Estimates from a network trained on simulations for materials that may not exist.

Calculations on C12H11FeNO5S (space group No. 2) with ML-r2SCAN+rVV10 shifted to the HSE06 gap yield a Δn(589 nm) of 0.21. Calculations on SrCr3(Mn2O7)2 (space group P21/c) with ML-r2SCAN+U shifted to the HSE06 gap yield a Δn(589 nm) of 0.3. Calculations on CdGaF5 (space group No. 15) with ML-r2SCAN shifted to the HSE06 gap yield a Δn(589 nm) of 0.013. With ML-r2SCAN shifted to the HSE06 gap, we obtain for BaMoO4 (space group No. 11) a Δn(589 nm) of 0.07.